# Values estimated by a neural network for real and hypothetical materials (not calculations)

## AgPSe4Zn (Pna2_1)
ML-DFT (r2SCAN) results
low-frequency dielectric constant: 9.5